Estimated by a model fitted to DFT

formula, theory, remark, work of interfacial separation [J/m²]
cubic DyH2(110)/orthorhombic YCrO3(100), ML-predicted r2SCAN+rVV10, this method failed a lab check: work of separation, 2.27
Pm-3m MgAu(100) on Pm-3n W(110), ML-predicted r2SCAN+rVV10, -, 3.37